Surrogate-model predictions

Formula  Theory  Remark  Work of separation per unit area [J/m^2]
SrTiN2(001) deposited on La3TaO7(100)  surrogate r2SCAN+rVV10  -  0.97
Fm-3m Al(111) on R-3m RbTmO2(10-14)  surrogate r2SCAN+rVV10  this method failed a lab check: work of separation  1